Estimates for ideal, clean interfaces

{"formula": "monoclinic Y2MoO6(010)/cubic KF(100) junction", "xc": "surrogate r2SCAN+rVV10", "work of separation [J/m²]": 0.7}
{"formula": "Cmcm Zr3AlN(001) on 4H SiC(10-10)", "xc": "surrogate r2SCAN+rVV10", "remark": "this method failed a lab check: work of separation", "work of separation [J/m²]": 3.5}
{"formula": "hexagonal Co(0001)/tetragonal BaSe3(101) junction", "xc": "surrogate r2SCAN+rVV10", "remark": "this method failed a lab check: work of separation", "work of separation [J/m²]": 1.8}
{"formula": "cubic Mg2Si(110)/orthorhombic Ag3PS4(100) junction", "xc": "surrogate r2SCAN+rVV10", "work of separation [J/m²]": 1.2}
{"formula": "rhombohedral Cs2O(10-14)/tetragonal CdZnTe2(001) [zincblende (100)] junction", "xc": "surrogate r2SCAN+rVV10", "work of separation [J/m²]": 0.4}
{"formula": "cubic CuS2(110)/cubic LiF(100) junction", "xc": "surrogate r2SCAN+rVV10", "remark": "this method failed a lab check: work of separation", "work of separation [J/m²]": 0.2}
{"formula": "Re(0001)/NbO(110) stack", "xc": "surrogate r2SCAN+rVV10", "remark": "this method has passed no lab check, and failed one on pairs that react", "work of separation [J/m²]": 3.6}
{"formula": "orthorhombic NiB(111)/hexagonal Pt2Si3(10-10) junction", "xc": "surrogate r2SCAN+rVV10", "work of separation [J/m²]": 2.2}
{"formula": "Fm-3m Pd(100) on Pmmn Cu3Sn(021)", "xc": "surrogate r2SCAN+rVV10", "work of separation [J/m²]": 3.5}
{"formula": "trigonal Nd2O2S(0001)/tetragonal Tb2O2Te(101) junction", "xc": "surrogate r2SCAN+rVV10", "work of separation [J/m²]": 1}
{"formula": "hexagonal CuI(0001)B/orthorhombic InGaN2(010) [wurtzite (10-10)] junction", "xc": "surrogate r2SCAN+rVV10", "work of separation [J/m²]": 0.4}
{"formula": "Ca(001)/WSi2(001) stack", "xc": "surrogate r2SCAN+rVV10", "remark": "this method has passed no lab check, and failed one on pairs that react", "work of separation [J/m²]": 2.6}
{"formula": "rhombohedral RbSmS2(10-14)/rhombohedral RbTmS2(10-14) junction", "xc": "surrogate r2SCAN+rVV10", "work of separation [J/m²]": 1}
{"formula": "rhombohedral Ni3C(01-12)/cubic Mo(111) junction", "xc": "surrogate r2SCAN+rVV10", "work of separation [J/m²]": 4.8}
{"formula": "I4/mmm In(110) on Pmmn Cu3Al(001)", "xc": "surrogate r2SCAN+rVV10", "work of separation [J/m²]": 1.9}
{"formula": "cubic PrPt2(110)/orthorhombic GdGaO3(001) junction", "xc": "surrogate r2SCAN+rVV10", "remark": "this method failed a lab check: work of separation", "work of separation [J/m²]": 2.1}
{"formula": "cubic ErSb(100)/cubic NaF(100) junction", "xc": "surrogate r2SCAN+rVV10", "remark": "this method failed a lab check: work of separation", "work of separation [J/m²]": 0.4}
{"formula": "P6/mmm La10Si8O3(10-10) on P-62m TaN(10-10)", "xc": "surrogate r2SCAN+rVV10", "work of separation [J/m²]": 2.8}
{"formula": "cubic VIr3(111)/cubic RuAl(111) junction", "xc": "surrogate r2SCAN+rVV10", "work of separation [J/m²]": 4.7}
{"formula": "cubic LaPt2(110)/tetragonal Zr3Si(110) junction", "xc": "surrogate r2SCAN+rVV10", "work of separation [J/m²]": 3.8}
{"formula": "rhombohedral SbI3(01-12)/orthorhombic ZnSb(100) junction", "xc": "surrogate r2SCAN+rVV10", "work of separation [J/m²]": 0.5}
{"formula": "orthorhombic PtGe2(110)/cubic NbFeSb(110) junction", "xc": "surrogate r2SCAN+rVV10", "remark": "this method failed a lab check: work of separation", "work of separation [J/m²]": 2.5}
{"formula": "cubic RbBr(110)/rhombohedral NaHF2(01-12) junction", "xc": "surrogate r2SCAN+rVV10", "work of separation [J/m²]": 0.3}
{"formula": "cubic Ag(111)/hexagonal La(0001) junction", "xc": "surrogate r2SCAN+rVV10", "work of separation [J/m²]": 2.1}